Learned estimates of DFT results for real and hypothetical materials.

P10H8N4O2 [P-1] was studied in ML-r2SCAN+rVV10, where its m_h* equals 2.0 mₑ.

Sm3O2(BO3) [Pbam] was studied in ML-r2SCAN+U, where its m_h* equals 2.6 mₑ.

Within ML-r2SCAN+rVV10, CsHgKPo2 [Cmme] is found to have a m_h* of 0.8 mₑ.

perovskite DyGaO3 was studied in ML-r2SCAN, where its m_h* equals 3.0 mₑ.